Estimates, from a fitted model

ML-estimated forbidden gap [eV]
LiSb3Pb0.6Ba0.4S6 is 1.53
Co3TiO6 is 1.57
Li3WBrO4 is 4.89
Ba2YTi2AlSe9 is 1.07
RbNd2Ag3Se5 [Cmcm] is 1.74
BeGeSb2 is 0.70
Al0.49Ga1.51O3 is 5.34
BaYAg0.9Rb0.1Se3 is 2.16
Cs3Ho2Br8.1Cl0.9 is 5.16
Nb3NiO8 is 2.73
LiCdAsS3 is 2.47
GaSbO2N is 2.79
KLa2TaO6 is 4.62
Cr2TiS8 is 0.82
Cs2KAs7Pb6S19 is 1.87
Nd3GaS6 is 2.51
K2La2Sb2Se9 is 1.48
RbScCr2O8 is 2.39
CsPb0.85Te0.15I3 is 1.57
Cr3CuPb2Se12 [P21/c] is 0.61
In0.3Cr0.7CuS2 is 1.04
Li0.03KCeTl0.97Te3 is 1.15
Tl2Hg2.5Zn0.5Se4 [C2/c] is 1.43
In0.8Ga0.2As0.9P0.1 is 0.66
TlLuSeO is 1.73
Na6MnGe6Se16 is 2.07
BaAlPbH is 0.30
Zn0.78Mg0.22WO4 is 3.83
CdHg3(OCl2)2 is 2.71
In2CdS3.2Se0.8 is 2.16
CuSb0.25Ta0.75S4 is 1.60
Cs0.88Rb0.12GaS2 is 3.80